Estimated by a model fitted to DFT

When the interface between La (001) and B-ended YB2 (0001) (aluminium diboride type) is calculated with ML-predicted r2SCAN+rVV10 (remark: this method has passed no lab check, and failed one on pairs that react), the W_sep is 4.46 J/m2.

When Fm-3m Pd(111) on P-3m1 CaMg2Bi2(0001) is calculated with ML-predicted r2SCAN+rVV10 (remark: this method failed a lab check: work of separation), the W_sep is 2.22 J/m2.

We ran ML-predicted r2SCAN+rVV10 on the α-MoB (001)/tetragonal SrNb4O6 (001) interface and found that its W_sep is 1.45 J/m2.

We ran ML-predicted r2SCAN+rVV10 on R-3 ZnGeO3(0001) on P4mm PbTiO3(100) and found that its W_sep is 1.29 J/m2.

We ran ML-predicted r2SCAN+rVV10 on the hexagonal Re (0001)/hexagonal Y5Ge3 (0001) interface and found that its W_sep is 3.21 J/m2.

We ran ML-predicted r2SCAN+rVV10 on the β-Mo2N (001)/tetragonal Sr2ZnN2 (001) interface (remark: this method failed a lab check: work of separation) and found that its W_sep is 1.37 J/m2.

We ran ML-predicted r2SCAN+rVV10 on I4/mmm Ca4As2O(001) on P4mm BaTiO3(100) and found that its W_sep is 1.37 J/m2.

When the orthorhombic V2B3 (111)/orthorhombic Ag3Sn (021) interface is calculated with ML-predicted r2SCAN+rVV10, the W_sep is 2.07 J/m2.

We ran ML-predicted r2SCAN+rVV10 on the interface between Pd (111) and HfC (110) (rock salt type) (remark: this method has passed no lab check, and failed one on pairs that react) and found that its W_sep is 4.65 J/m2.

When the hexagonal BaAg5 (11-21)/triclinic HfZrO4 (001) [baddeleyite (001)] interface is calculated with ML-predicted r2SCAN+rVV10 (remark: this method failed a lab check: work of separation), the W_sep is 0.96 J/m2.

We ran ML-predicted r2SCAN+rVV10 on the hexagonal NbB2 (10-11)/trigonal BaMg2As2 (0001) interface (remark: this method failed a lab check: work of separation) and found that its W_sep is 1.25 J/m2.

We ran ML-predicted r2SCAN+rVV10 on Pm-3m ScAl3(110) on Pm-3n V3Sb(110) and found that its W_sep is 4.58 J/m2.

When Pm-3n V3Si(100) on P-3m1 HfTe2(0001) is calculated with ML-predicted r2SCAN+rVV10, the W_sep is 1.48 J/m2.

When the tetragonal Ti5Si4 (101)/tetragonal Mn2Au (001) interface is calculated with ML-predicted r2SCAN+rVV10, the W_sep is 3.33 J/m2.

When the fcc Cu (111)/B2 TiTc (100) interface is calculated with ML-predicted r2SCAN+rVV10, the W_sep is 3.51 J/m2.

We ran ML-predicted r2SCAN+rVV10 on the tetragonal Hf3Ge2 (111)/L10 MnPt (110) interface and found that its W_sep is 3.56 J/m2.